Predictions of a model fitted to DFT for possibly hypothetical materials (not simulated directly):

[ML-r2SCAN] phosphorus in copper at 650 K: ΔG_seg (bulk → GB) = -0.85 eV
[ML-r2SCAN] Nb in Al at 400 K: ΔG_seg (bulk → GB) = -0.39 eV